Every entry in this file is a machine-learned estimate of what the listed functional would return, not a calculated or measured result. Some random noise has been added.

Modelling a Cl_P-B_In pair in zinc-blende InP (F-43m, cubic) with estimated hybrid DFT (HSE06), one finds that the binding energy of the complex (energy cost of separating the pair) for neutral pair from neutral constituents is about 0.8 eV.
Using estimated hybrid DFT (HSE06), we find that the pair binding energy (positive means attraction) for neutral pair from neutral constituents for a nearest-neighbor Re_{Si}–Al_{Si} pair in quartz (silica) (P3221, trigonal) is 2.7 eV.
The estimated hybrid DFT (HSE06) prediction for the pair binding energy (neutral defects, isolated defects minus complex) of interstitial Cu next to interstitial W in rutile TiO2 (P42/mnm) is 0.0 eV.
Note that the estimated hybrid DFT (HSE06) pairing energy (isolated neutral defects minus neutral pair, positive if bound) for one H atom in place of a host Se atom paired with a single Pt atom replacing Mo at nearest-neighbour distance in ML MoSe2 is 1.8 eV.
The value we adopt for the estimated hybrid DFT (HSE06) binding energy (positive if they attract) (between neutral defects) of the (Re$_{Al}$–Ru$_{i}$) defect complex in θ-aluminum(III) oxide (C2/m, no. 12) is 2.75 eV.
Estimated hybrid DFT (HSE06) puts the binding energy (positive if they attract) (between neutral defects) for a vacancy of Ti next to As on Ti's site in anatase TiO2 (I41/amd) at 3.1 eV.
The binding energy (positive if they attract) (between neutral defects) for a fluorine-for-arsenic substitution adjacent to a sulfur-for-arsenic substitution (F_As–S_As) in AlAs, according to estimated hybrid DFT (HSE06), is 0.04 eV.
